Rough figures, taken from calculations and perturbed at random

HfO2 (Pca21), interstitial Na atoms in the +1 charge state, polar orthorhombic | approximate r2SCAN (remark: 2 of the search's elastic bands or relaxations gave no result, which could hide a lower path) | energy barrier for diffusion (excluding formation) (along [0 0 1]) 2.14 eV
wurtzite GaN (P63mc), Ca in place of one Ga atom paired with an extra, interstitial Li atom | approximate HSE06 | (+1/0) level measured from the valence band maximum -0.18 eV
SiC, interstitial S atom, q = +2, 3C | approximate r2SCAN | diffusion barrier (in all three dimensions) 2.67 eV
rock-salt MgO, F on O's site next to a vacancy of Mg | approximate HSE06 | complex binding energy with E_F at the valence band's top 0.47 eV
AlN, Hf atom at an interstitial site carrying total charge +2, wurtzite | approximate HSE06 | long-range migration barrier (within the (0 0 1) plane) 2.23 eV
In2O3 (Ia-3), vacancy-mediated Sc_In (V_In partner), q = -3, bixbyite | approximate r2SCAN | migration barrier (in all three dimensions) 2.55 eV
rutile TiO2, first-neighbour pair formed by the Mg_Ti substitutional defect and the Al-on-Ti substitution | approximate HSE06 (remark: sensitive to the host's soft mode) | transition level above valence band (0/-3) 0.97 eV
Hf0.5Zr0.5O2 in hafnia's polar orthorhombic form, with Hf and Zr in alternate (001) planes, W_Hf substitutional defect with the V_O defect as its nearest neighbour | approximate HSE06 (remark: some electrons of W_Hf–v_O(-3) may be the host's own; some electrons of W_Hf–v_O(-4) may be the host's own) | thermodynamic -3/-4 level above the valence band 5.3 eV
wurtzite BeO, vacancy-mediated Cu_Be (V_Be partner) with charge -2, unpaired electrons: 1 | approximate r2SCAN | energy barrier for diffusion (excluding formation) (within the (0 0 1) plane) 2.18 eV
theta-Al2O3 (C2/m), Hf on Al's site next to N on O's site | approximate HSE06 | complex binding energy for total charge 0 0.74 eV
hafnon, HfSiO4, B on Si's site next to N on O's site | approximate HSE06 | binding energy of the complex formed via B_Si(-1) + N_O(0) → B_Si–N_O(-1) 0.36 eV
m-ZrO2, complex of an empty Zr lattice site and the Si-on-Zr substitution at nearest-neighbour separation | approximate HSE06 (remark: Si_Zr–v_Zr(-4) may not be converged; v_Zr can rearrange into a lower defect) | binding energy at E_F = mid-gap 2.21 eV
rhombohedral LaAlO3, Sr_La-V_La complex | approximate HSE06 (remark: Sr_La–v_La(-2) has rearranged away from the named sites; the host may rearrange around Sr_La–v_La(-2)) | transition level for -2/-3 relative to the VBM 0.69 eV
diamond cubic Si (Fd-3m), substitutional Ge on the Si sublattice next to a H atom at an interstitial site | approximate HSE06 | binding energy evaluated at the conduction band's bottom 0.12 eV
bixbyite Y2O3, Zr_Y-Zr_Y complex | approximate HSE06 | fixed-charge binding energy (q = +2) -0.3 eV
GeO2, Mn in interstitial configuration, q = +2, α-quartz, unpaired electrons: 5 | approximate HSE06 | migration energy (along [0 0 1]) 0.15 eV
hexagonal La2O3 (P-3m1), C on La's site | approximate HSE06 (remark: C_La(-3) can rearrange into a lower defect; C_La can rearrange into a lower defect; the host may rearrange around C_La(-4); the host may rearrange around C_La(-3)) | ε(-3/-4) above the valence band maximum 4.31 eV
β-Ga2O3, nitrogen on the oxygen site beside a F_O substitution | approximate HSE06 | E(+2/+1) − E_VBM 0.3 eV
zinc-blende GaAs, Be_Ga-In_Ga pair | approximate HSE06 | binding energy of the neutral pair -0.05 eV
zinc-blende AlAs, +1 state of Cu atom at an interstitial site | approximate r2SCAN | migration enthalpy (in all three dimensions) 0.72 eV
GaP (F-43m), interstitial Co atoms, q = 0, zinc-blende, unpaired electrons: 1 | approximate r2SCAN (remark: The search reached its limit of time before it had tried every likely hop, so a lower path is likelier than usual) | migration energy (in all three dimensions) 0.36 eV
zinc-blende ZnS, -2 state of the Ca_Zn-V_Zn pair | approximate r2SCAN (remark: The r2SCAN search in 216 sites also met a path whose top is at only about 1.3 eV) | migration energy (in all three dimensions) 1.15 eV
crystalline InGaZnO4, with Ga and Zn ordered in rows, complex of substitutional Si on the Ga site and Si at a site normally held by Ga at nearest-neighbour separation | approximate HSE06 | binding energy, neutral complex from neutral partners 0.13 eV